Co2La3Pd7 (space group R-3m, #166) by ML-r2SCAN meta-GGA -> rms Fermi velocity 2.4 ×10⁵ m/s
Ag5F6Zn (space group Cmmm, #65) by ML-r2SCAN meta-GGA -> lowest plasma frequency 1.3 eV